SrCaPtAu (Amm2), (010) face by ML-DFT-r2SCAN → work function 2.60 eV
Ba$_2$Mg$_7$Sc$_2$Be$_7$Te$_{19}$ (I$\bar{4}$2d) by ML-r2SCAN+rVV10, without spin-orbit coupling, averaged at 300 K, over all directions → mean hole mass 0.96 mₑ
interface of GaAsSb (Sb fraction 0.4375) with AlAsP (P fraction 0.3125), coherently strained to (110)-oriented InP by ML-HSE06 + spin-orbit coupling (remark: this method failed a lab check) → hole barrier from the first layer into the second 0.87 eV
BiAlP$_2$ (Pmn2$_1$) by ML-DFT-r2SCAN → estimated band gap 0.00 eV